Task: estimate the ML-r²SCAN result for Sr in the Pd matrix (T = 750 K).
Answer: free energy of solute segregation to grain boundaries -1.02 eV

Task: estimate the ML-r²SCAN+rVV10 with HSE06 band edges result for Tl(0001) on a Zr-ended CaZrO3(010) (orthorhombic perovskite structure) substrate.
Answer: n-type SBH 1.99 eV

Task: estimate the ML-r²SCAN result for crystalline MoNiC2 on amorphous HfO2 with 2 O/nm² between them (remark: a learned potential made the glass).
Answer: unrelaxed interfacial separation energy per unit area 2.75 J m⁻²

Task: estimate the ML-r²SCAN result for Zn and Pd on each other's sites in Pd3Zn4 in Ia-3d (charge: 0).
Answer: defect formation energy E_form of a closely spaced antisite pair 1.05 eV

Task: estimate the ML-r²SCAN+rVV10 result for a film of Mo2N(001) [I41/amd] on BaNb4O6(100) [P4/mmm] (remark: this method failed a lab check).
Answer: work of separation 4.00 J m⁻²

Task: estimate the ML-r²SCAN with HSE06 band edges result for a B substitutional on Sn in pabstite (BaSnSi3O9) (remark: further charges may be stable).
Answer: (0/-1) CTL above the VBM 2.03 eV

Q: What does ML-r²SCAN+rVV10 give for single-layer MoS2 contacted by TiS2?
A: The unrelaxed separation energy per unit area is 0.28 J m⁻².

Q: What does ML-r²SCAN+rVV10 give for triclinic TeSe in #1?
A: The average lattice thermal conductivity κ_L at room temperature without isotope scattering (Boltzmann transport equation, r2SCAN) is 1.58 W/m-K.

Task: estimate the ML-HSE06 + spin-orbit coupling result for Zn0.4375Mg0.5625S0.5625Te0.4375/GaAs (substrate: GaAs(001)) (remark: this method failed a lab check).
Answer: E_v(first layer) - E_v(second layer) -0.60 eV

Q: What does ML-r²SCAN give for a-Ni46Si34H20 (2.085 g/cc) (remark: a learned potential made the glass)?
A: The static k value is 14.6.

Q: What does ML-r²SCAN give for tetragonal Li2ThWO6 in #99?
A: The ΔH_f is -2.86 eV/atom.

Task: estimate the ML-HSE06 result for the (100) surface of Ba3LaAlTiO8 in P-1 (from the bulk band edges).
Answer: VBM depth below vacuum 6.16 eV

Q: What does ML-r²SCAN give for Be in the Rh matrix (T = 600 K)?
A: The free energy of solute segregation to grain boundaries is -0.59 eV.

Task: estimate the ML-r²SCAN and HSE06 result for trigonal MgRu2O6 in #162.
Answer: ε(0) 24.3

Task: estimate the ML-r²SCAN+rVV10 result for monoclinic B5H6O4W3 in #15.
Answer: predicted bandgap energy 1.17 eV

Q: What does ML-r²SCAN with HSE06 band edges give for a Sc monovacancy in orthorhombic Sc4Cr5WO24 in #35 (remark: further charges may be stable)?
A: The (0/-1) CTL above the VBM is 1.52 eV.